Machine-learning estimates, not calculations

* Im-3m Li(110) on Pbcn W2C(010): ML-predicted r2SCAN+rVV10 work of separation 2.95 J/m2
* CuMnAs(001)/magnesium silicon nitride (100) junction: ML-predicted r2SCAN+rVV10 (remark: this method failed a lab check: work of separation) work of separation 1.98 J/m2
* KSmS2(0001)/potassium aurate (011) junction: ML-predicted r2SCAN+rVV10 work of separation 0.36 J/m2
* platinum silicide (011)/hafnium disilicide (010) junction: ML-predicted r2SCAN+rVV10 work of separation 3.14 J/m2
* Pm-3n V3Sn(110) on Pm-3m BaSnO3(100): ML-predicted r2SCAN+rVV10 (remark: this method failed a lab check: work of separation) work of separation 3.98 J/m2
* Pm-3m LaPd3(111) on Fm-3m Rb2TeCl6(111): ML-predicted r2SCAN+rVV10 (remark: this method failed a lab check: work of separation) work of separation 1.13 J/m2
* Cs2Se3(110)/CaZn2P2(0001) junction: ML-predicted r2SCAN+rVV10 work of separation 0.43 J/m2
* yttrium monoselenide (100)/barium stannate (100) junction: ML-predicted r2SCAN+rVV10 (remark: this method failed a lab check: work of separation) work of separation 3.48 J/m2